Machine-learning estimates, not calculations

At the estimated r²SCAN+rVV10 level, R-3m NaHoS2(0001) on P4mm BaTiO3(100) shows a separation work of 0.9 J/m².
According to estimated r²SCAN+rVV10, V3B2(100) (P4/mbm) with a NbTe4(100) (P4/mcc) overlayer has a separation work of 2.4 J/m².
According to estimated r²SCAN+rVV10, Li2CN2(101) (I4/mmm) with an AlN(11-20) (P63mc) overlayer has a separation work of 1.1 J/m².
At the estimated r²SCAN+rVV10 level, Bi(0001) on top of Ta2Si(112) (CuAl2 type) (remark: this method has passed no lab check, and failed one on pairs that react) shows an ideal work of separation (W_sep) of 1.3 J/m².
According to estimated r²SCAN+rVV10, W2C(010) (Pbcn) with a Ga(100) (Cmce) overlayer has a separation work of 3.5 J/m².
At the estimated r²SCAN+rVV10 level, ZrS3(001) (P21/m) with a Li(100) (Im-3m) overlayer (remark: this method failed a lab check: work of separation) shows a separation work of 2.1 J/m².
At the estimated r²SCAN+rVV10 level, I4/mmm ZrAl3(001) on P42/n Zr3Si(100) shows a separation work of 3.2 J/m².
According to estimated r²SCAN+rVV10, YPd3(100) (Pm-3m) with a TaNi3(001) (Pmmn) overlayer has a separation work of 3.6 J/m².
At the estimated r²SCAN+rVV10 level, LuPd(110) (Pm-3m) with a LaPd3(110) (Pm-3m) overlayer shows a separation work of 3.4 J/m².
At the estimated r²SCAN+rVV10 level, P63/mmc Be(10-11) on Im-3m Cs(110) shows a separation work of 1 J/m².
According to estimated r²SCAN+rVV10, Na(110) on top of CaO(001) (rock salt type) (remark: this method failed a lab check: a work of adhesion's change between two substrates) has an ideal work of separation (W_sep) of 0.3 J/m².
At the estimated r²SCAN+rVV10 level, CoSn2(100) (I4/mcm) with a TaN(100) (Fm-3m) overlayer shows a separation work of 1.5 J/m².
According to estimated r²SCAN+rVV10, I4/mmm WSi2(110) on Cmcm Pd3S(111) has a separation work of 3.4 J/m².
At the estimated r²SCAN+rVV10 level, C2/m TaAs2(20-1) on I4/mcm CuAl2(110) shows a separation work of 1.9 J/m².
At the estimated r²SCAN+rVV10 level, Pm-3n Nb3Sn(111) on P-3m1 BaMg2As2(0001) (remark: this method failed a lab check: work of separation) shows a separation work of 2.1 J/m².
According to estimated r²SCAN+rVV10, CoF2(110) (P42/mnm) with a TiGa3(112) (I4/mmm) overlayer (remark: this method failed a lab check: work of separation) has a separation work of 1 J/m².
According to estimated r²SCAN+rVV10, Au(111) (Fm-3m) with an AuZn(111) (Pm-3m) overlayer has a separation work of 2.2 J/m².
At the estimated r²SCAN+rVV10 level, P6/mmm YGa2(0001) on P63/mmc Tb(10-11) shows a separation work of 2.5 J/m².
At the estimated r²SCAN+rVV10 level, Pnma ZrGe(110) on I4/mmm HfH2(101) shows a separation work of 1.9 J/m².
At the estimated r²SCAN+rVV10 level, Fdd2 Sr3P4(100) on Fm-3m GeTe(110) shows a separation work of 0.8 J/m².
At the estimated r²SCAN+rVV10 level, Pm-3m PaIr3(100) on R-3m KLaS2(10-14) (remark: this method failed a lab check: work of separation) shows a separation work of 1.6 J/m².
At the estimated r²SCAN+rVV10 level, R3m NiS(11-20) on Pmmn TaNi3(001) shows a separation work of 2.7 J/m².
According to estimated r²SCAN+rVV10, Fe2O3(0001) (R-3c) with a Li3As(10-10) (P63/mmc) overlayer has a separation work of 2.2 J/m².
At the estimated r²SCAN+rVV10 level, LaAlO3(10-14) (R-3c) with a NdAlO3(10-14) (R-3c) overlayer shows a separation work of 3.7 J/m².
According to estimated r²SCAN+rVV10, P63/mmc MoS2(0001) on Pnma PbBr2(001) has a separation work of 0.3 J/m².
At the estimated r²SCAN+rVV10 level, SrZnF4(001) (I41/a) with a Mg2Ge(111) (Fm-3m) overlayer shows a separation work of 1.1 J/m².
According to estimated r²SCAN+rVV10, P-6m2 TaN(10-10) on P-3m1 ZrTe2(0001) has a separation work of 0.4 J/m².
At the estimated r²SCAN+rVV10 level, Pm-3m BaZrO3(110) on Immm LiC(112) shows a separation work of 1.3 J/m².
According to estimated r²SCAN+rVV10, LaMg(110) (Pm-3m) with a Nb3Si2(110) (P4/mbm) overlayer has a separation work of 3.2 J/m².
At the estimated r²SCAN+rVV10 level, CaTiO3(010) (Pnma) with a HgF2(100) (Fm-3m) overlayer shows a separation work of 1.6 J/m².
According to estimated r²SCAN+rVV10, Pnma MoO3(100) on R3c Ag3AsSe3(11-20) has a separation work of 0.3 J/m².
According to estimated r²SCAN+rVV10, P2/c YTaO4(001) on Pna21 ZnGeN2(010) has a separation work of 2.4 J/m².